Neural-network predictions for real and hypothetical materials (not first-principles results):

When CuLa2PS5 (#46) is calculated with ML-DFT (r2SCAN), the predicted band gap Eg is 1.73 eV.

When BaMn3Nb3O9V10 (#123) is calculated with ML-DFT (r2SCAN), the predicted band gap Eg is 0.00 eV.